Estimates, from a fitted model

For each compound: ML-estimated formation enthalpy [eV atom⁻¹]; ML-estimated T_m [K]; ML-estimated atomic volume Ω [Å³ per atom]; ML-estimated indentation hardness [GPa]
Ti₀.₃Nb₀.₇C₀.₈₇ is -0.83, 3302, 11.2, 25
CePbZr is -0.56, 1803, 28, 2.6
Mg₀.₉₇Au₀.₀₃ is -0.02, 834, 23, 0.8
Gd₂Pd is -0.62, 1249, 26, 1.9
Mn3Rh0.8Ru0.2 is -0.22, 1552, 13.7, 5.3
orthorhombic Al₂As₄Ba₃ (Pnna) is -1.11, 1593, 30, 3.6
Nb4.51Pd8.49 (R-3m) is -0.36, 1898, 15.4, 3.5
F9ScN3Cl3 is -1.34, 268, 17.7, 0.72
OsO3 (Pm-3m) is -0.96, 1617, 12.8, 10
monoclinic Cr₃NO₆ (C2/c) is -1.84, 1643, 10.4, 12
Ba2CoVO6 is -2.62, 1647, 14.5, 6.0
BaIn is -0.51, 1087, 37, 1.1
Ti3ZnTl2O10 is -2.36, 1416, 11.9, 6.5
Rh₃Sm is -0.51, 1807, 17.1, 2.9
Au₄Ho₃ is -0.89, 1647, 21, 3.3
Cd₁₀Ge₃H₄O₁₈ is -1.47, 1296, 12.3, 4.8
Dy2GeO4 is -3.18, 1843, 14.8, 6.8
Er₃Mg₂P₇Si₂ is -1.01, 1698, 21, 6.6
EuIn is -0.58, 1235, 31, 1.0
CuIr is 0.07, 1674, 13.1, 3.1
TiV₀.₄Mn₀.₆ is -0.18, 1627, 14.6, 4.6
Cl₂HK is -1.53, 486, 24, 0.26
Au₂P₆ is -0.11, 1128, 19.2, 5.8
AlRu2 is -0.31, 2002, 13.7, 5.2